Predictions of a model fitted to DFT for possibly hypothetical materials (not simulated directly):

crystal & symmetry & case & method & remark & result \\
\hline
P63/mmc AuSn(0001) on F-43m AlP(110) & - & - & ML-r2SCAN+rVV10 with HSE06 band edges & this method failed a lab check & n-type Schottky barrier 0.9 eV \\
orthorhombic RbBeAsO4 & Pna21 & (100) surface, from the bulk band edges & ML-r2SCAN & - & IP 6.8 eV \\